ML-r²SCAN+rVV10 predicts that CdInSbSe (R3m, rhombohedral) has a F_vib including zero-point energy at 298 K of -57 meV atom⁻¹.